Learned estimates of DFT results for real and hypothetical materials.

When Ca3Co2O4Cl2 (I4/mmm) is calculated with ML-HSE06, the double refraction is 0.091.

We ran ML-r2SCAN and r2SCAN+rVV10 on AgErZnTe3 (Cmcm) and found that its double refraction is 0.175.

We ran ML-r2SCAN and r2SCAN+rVV10 on NH4BiO2 (P2_1/c) and found that its double refraction is 0.146.

We ran ML-r2SCAN+U and HSE06 on CuNiAs2O7 (C2) and found that its double refraction is 0.070.

When RbLiCo2O3 (P42/mnm) is calculated with ML-r²SCAN, the double refraction is 0.042.

When LaInSb4 (Cc) is calculated with ML-r2SCANh, of the electrons alone, at long wavelengths, the double refraction is 0.563.

We ran ML-r2SCAN+U and HSE06 on TaNbV2O6 (R3) and found that its double refraction is 0.106.

When monoclinic double perovskite Sr2CrSbO6 (C2/m) is calculated with ML-r2SCAN+U and HSE06, the double refraction is 0.016.

We ran ML-r2SCAN and r2SCAN+rVV10 on Cs2Te2 (P-62m) and found that its double refraction is 0.474.

We ran ML-r²SCAN on Rb3BiMoCl4O16 (P2_1/c) and found that its double refraction is 0.057.

When Sr3PrRhO6 (R-3c) is calculated with ML-r2SCAN and HSE06, the double refraction is 0.170.

When BaPbCu2F8 (I422) is calculated with ML-HSE06, the double refraction is 0.019.

When Sr2V2O7 (P-1) is calculated with ML-HSE06, the double refraction is 0.073.

When Rb2Cd2PoO6 (C2/m) is calculated with ML-r²SCAN, the double refraction is 0.285.

When AgTiS2Se6 (P-31c) is calculated with ML-HSE06, the double refraction is 1.036.

We ran ML-r2SCAN+U and HSE06 on Ni2V4O9 (C2/c) and found that its double refraction is 0.262.

When YSbS3 (P2_1/m) is calculated with ML-HSE06, the double refraction is 0.367.

We ran ML-HSE06 on SrAl2As2 (P2/m) and found that its double refraction is 0.126.

We ran ML-HSE06 on Ca2CeO4 (Pbam) and found that its double refraction is 0.142.

When K3Ni2F7 (I4/mmm) is calculated with ML-HSE06, the double refraction is 0.006.

We ran ML-r²SCAN on Ca3MoO6 (P21/c) and found that its double refraction is 0.042.

We ran ML-HSE06 on Cs2AgYF6 (Fm-3m) and found that its double refraction is 0.002.

When Ra2ZnF6 (Cmce) is calculated with ML-HSE06, the double refraction is 0.014.

When MgBe3S4 (R3m) is calculated with ML-r²SCAN, the double refraction is 0.013.

We ran ML-r2SCAN and r2SCAN+rVV10 on Ba4SrGeS8 (P-3m1) and found that its double refraction is 0.026.

When Sb2SiO5 (P2_1) is calculated with ML-HSE06, the double refraction is 0.086.

We ran ML-r²SCAN on K3SrCaH7 (P213) and found that its double refraction is 0.000.

We ran ML-HSE06 on ZrGe2O6 (P-31m) and found that its double refraction is 0.034.

We ran ML-HSE06 on ErGa3(BO3)4 (P1) and found that its double refraction is 0.071.

When Mg2GeS4 (I-42m) is calculated with ML-HSE06, the double refraction is 0.058.

When MnGe2Se4 (Cc) is calculated with ML-r2SCAN and r2SCAN+rVV10, the double refraction is 0.339.

When CsCCl3 (Pnma) is calculated with ML-r2SCAN and r2SCAN+rVV10, the double refraction is 0.065.